Machine-learning estimates for real and hypothetical materials

When VMoF₈(001) (P2₁/c) (from the bulk band edges) is calculated with ML-DFT-HSE06, the ionization potential is 9.12 eV.

When AgMnHF₆(10-2) (P1) (from the bulk band edges) is calculated with ML-DFT-HSE06, the ionization potential is 8.78 eV.

We ran ML-DFT-r2SCAN on the (100) surface of C5H8N2O2 (Pnma) (from the bulk band edges) and found that its ionization potential is 5.55 eV.

We ran ML-DFT-r2SCAN on Mn₂CrOsO₆(10-17) (R3) (from the bulk band edges) and found that its ionization potential is 4.73 eV.

We ran ML-DFT-r2SCAN on RbTlAt₄(310) (I4mm) (from the bulk band edges) and found that its ionization potential is 5.73 eV.

When C₆H₈N₂O₆(01-1) (P-1) (from the bulk band edges) is calculated with ML-r²SCAN+rVV10, the ionization potential is 6.44 eV.

When chalcopyrite In₀.₅Ga₀.₅As(001) (from the bulk band edges) is calculated with ML-r²SCAN+rVV10, the ionization potential is 4.90 eV.

When VAgTeSF₁₀(20-1) (C2) (from the bulk band edges) is calculated with ML-DFT-r2SCAN, the ionization potential is 7.58 eV.

We ran ML-DFT-HSE06 on the (100) surface of La2AgSb3O11 (Pn-3) (from the bulk band edges) and found that its ionization potential is 6.05 eV.

When the (011) surface of RbZnIF2 (Cmcm) (from the bulk band edges) is calculated with ML-DFT-HSE06, the ionization potential is 6.61 eV.

When NaUTaO₆(001) (P2₁/c) (from the bulk band edges) is calculated with ML-DFT-r2SCAN, the ionization potential is 6.99 eV.

We ran ML-DFT-HSE06 on sodium tetrafluoroaurate(211) (I4/mcm) (from the bulk band edges) and found that its ionization potential is 9.90 eV.

We ran ML-r²SCAN+rVV10 on P₂H₁₀SrCl₄O₂(001) (P2₁/c) (from the bulk band edges) and found that its ionization potential is 7.44 eV.

We ran ML-DFT-HSE06 on calcium selenide(201) (Pnma) (from the bulk band edges) and found that its ionization potential is 5.00 eV.

We ran ML-r²SCAN+rVV10 on the (001) surface of MgAl2SnAs4 (I-42m) (from the bulk band edges) and found that its ionization potential is 5.51 eV.

We ran ML-DFT-HSE06 on Gd₈BiAl₇O₂₄(011) (P-1) (from the bulk band edges) and found that its ionization potential is 6.62 eV.

When the (11-20) surface of LaRh(CN)6 (P63/mmc) (from the bulk band edges) is calculated with ML-DFT-r2SCAN, the ionization potential is 6.80 eV.

When Bi₂TeS₂(20-1) (C2/m) (from the bulk band edges) is calculated with ML-DFT-HSE06, the ionization potential is 5.44 eV.

We ran ML-DFT-HSE06 on the (001) surface of InAlSb2 (I-42d) (from the bulk band edges) and found that its ionization potential is 4.98 eV.

We ran ML-DFT-HSE06 on the (010) surface of CdInAlO4 (Cmcm) (from the bulk band edges) and found that its ionization potential is 8.51 eV.

We ran ML-DFT-r2SCAN on Er₂Al₃N₅(0001) (R-3m) (from the bulk band edges) (remark: 4f levels left out) and found that its ionization potential is 4.17 eV.

When scandium disilicate(110) (C2/m) (from the bulk band edges) is calculated with ML-DFT-r2SCAN, the ionization potential is 7.87 eV.

We ran ML-DFT-HSE06 on Ac₂CoSnO₆(11-1) (C2/m) (from the bulk band edges) and found that its ionization potential is 4.73 eV.

We ran ML-r²SCAN+rVV10 on Cs₂NaYI₆(211) (Fm-3m) (from the bulk band edges) and found that its ionization potential is 6.28 eV.